Output of a DFT surrogate for possibly hypothetical materials (not calculations).

Task: estimate the ML-DFT (r2SCAN) result for CuGeSbSe [R3m].
Answer: zero-point energy correction 26.5 meV per atom

Q: What does ML-r2SCAN+rVV10 give for triclinic Fe<sub>2</sub>TiS<sub>6</sub> (iron titanium sulfide) [P-1, no. 2]?
A: The zero-point energy correction is 48.2 meV per atom.

Task: estimate the ML-r2SCAN+rVV10 result for monoclinic SrYAgSe<sub>3</sub> (strontium yttrium silver selenide) [Cm, no. 8].
Answer: zero-point energy correction 22.1 meV per atom

Q: What does ML-DFT (r2SCAN) give for cubic Ni-Zn compound Ni<sub>7</sub>Zn [Im-3m, no. 229]?
A: The zero-point energy correction is 37.9 meV per atom.

Task: estimate the ML-DFT (r2SCAN) result for orthorhombic Mg<sub>2</sub>PtO<sub>4</sub> (magnesium platinum oxide) [Cmmm, no. 65].
Answer: zero-point energy correction 74.0 meV per atom

Q: What does ML-r2SCAN+rVV10 give for rhombohedral BaSn<sub>2</sub>As<sub>2</sub> (barium tin arsenide) [R-3m, no. 166]?
A: The zero-point energy correction is 20.8 meV per atom.

Q: What does ML-r2SCAN+rVV10 give for monoclinic BiTe<sub>2</sub> (bismuth telluride) [C2/m, no. 12]?
A: The zero-point energy correction is 15.5 meV per atom.

Task: estimate the ML-DFT (r2SCAN) result for monoclinic ordered CoGe<sub>0.75</sub>Si<sub>0.25</sub> [P2<sub>1</sub>/m, no. 11].
Answer: zero-point energy correction 41.8 meV per atom

Q: What does ML-DFT (r2SCAN) give for orthorhombic CaSrSi (calcium strontium silicide) [Pnma, no. 62]?
A: The zero-point energy correction is 28.0 meV per atom.

Q: What does ML-DFT (r2SCAN) give for orthorhombic Sr<sub>2</sub>ScInO<sub>5</sub> (strontium scandium indium oxide) [Ima2, no. 46]?
A: The zero-point energy correction is 53.8 meV per atom.

Q: What does ML-r2SCAN+U give for monoclinic TiMoF<sub>6</sub> (titanium molybdenum fluoride) [C2/m, no. 12]?
A: The zero-point energy correction is 52.2 meV per atom.

Q: What does ML-r2SCAN+U give for Sr2MnZrO6 [Pbam]?
A: The zero-point energy correction is 60.8 meV per atom.